Estimated by a model fitted to DFT

1. Pcca BiGaO3(010) on I-4 ZnGa2S4(100): ML-estimated r2SCAN+rVV10 ideal work of separation (W_sep) 0.3 J m-2
2. hexagonal La(0001)/K₂Se(111): ML-estimated r2SCAN+rVV10 (remark: this method failed a lab check: work of separation) ideal work of separation (W_sep) 0.4 J m-2
3. Pm-3m ScAl3(100) on P63/mmc Nb4AlC3(0001): ML-estimated r2SCAN+rVV10 ideal work of separation (W_sep) 3.9 J m-2
4. CoSi(100)/ZnGa₂Te₄(100): ML-estimated r2SCAN+rVV10 (remark: this method failed a lab check: work of separation) ideal work of separation (W_sep) 1 J m-2
5. P63mc CdSe(11-20) on Fd-3m C(110): ML-estimated r2SCAN+rVV10 ideal work of separation (W_sep) 1.2 J m-2
6. SnS₂(0001)/YOF(0001): ML-estimated r2SCAN+rVV10 ideal work of separation (W_sep) 0.4 J m-2
7. NdZn(111)/Ga₄GeO₈(201̄): ML-estimated r2SCAN+rVV10 (remark: this method failed a lab check: work of separation) ideal work of separation (W_sep) 1.5 J m-2
8. TaS₂(0001)/Mo₅Ge₃(110): ML-estimated r2SCAN+rVV10 ideal work of separation (W_sep) 1.6 J m-2
9. IrO₂(110)/Zr(101̄1): ML-estimated r2SCAN+rVV10 ideal work of separation (W_sep) 6.9 J m-2
10. Fm-3m Ir2P(111) on P42/mnm MoO2(001): ML-estimated r2SCAN+rVV10 ideal work of separation (W_sep) 2 J m-2
11. NbSb₂(201̄)/InSe(0001) [P6₃/mmc]: ML-estimated r2SCAN+rVV10 (remark: this method failed a lab check: work of separation) ideal work of separation (W_sep) 0.3 J m-2
12. orthorhombic CaSnO₃(100)/Co₃O₄(110): ML-estimated r2SCAN+rVV10 ideal work of separation (W_sep) 2.7 J m-2
13. Pd₇Se₂(101̄)/V₃Ge(100): ML-estimated r2SCAN+rVV10 ideal work of separation (W_sep) 4.1 J m-2
14. Al(111)/Cr₃Si(111): ML-estimated r2SCAN+rVV10 ideal work of separation (W_sep) 3.9 J m-2
15. Al₃Sc(111) bonded to polar orthorhombic hafnia-structured ZrO₂(110): ML-estimated r2SCAN+rVV10 (remark: this method failed a lab check: a work of adhesion's change between two substrates) separation work 1.5 J m-2
16. trigonal Si₃N₄(101̄0)/ScF₃(110): ML-estimated r2SCAN+rVV10 ideal work of separation (W_sep) 2.3 J m-2
17. Pt₂Si₃(0001)/Zr₂InN(0001): ML-estimated r2SCAN+rVV10 ideal work of separation (W_sep) 4.1 J m-2
18. P4/mmm PdHg(101) on Cmcm ZrGe2(001): ML-estimated r2SCAN+rVV10 ideal work of separation (W_sep) 2.1 J m-2
19. MgCu₂(111)/NiB(110): ML-estimated r2SCAN+rVV10 ideal work of separation (W_sep) 3.1 J m-2
20. TaGe₂(101̄0)/Cr₃C(001): ML-estimated r2SCAN+rVV10 ideal work of separation (W_sep) 4.8 J m-2
21. Mg(0001) bonded to ScB₂(101̄1): ML-estimated r2SCAN+rVV10 (remark: this method has passed no lab check, and failed one on pairs that react) separation work 1.8 J m-2
22. Pd₃Sn(110)/SrN₂O₆(110): ML-estimated r2SCAN+rVV10 (remark: this method failed a lab check: work of separation) ideal work of separation (W_sep) 0.6 J m-2
23. P212121 BaSiO3(001) on P42/mnm MgF2(101): ML-estimated r2SCAN+rVV10 ideal work of separation (W_sep) 1 J m-2
24. P6/mmm ThIr5(0001) on P63/mmc Ru(10-11): ML-estimated r2SCAN+rVV10 ideal work of separation (W_sep) 5.8 J m-2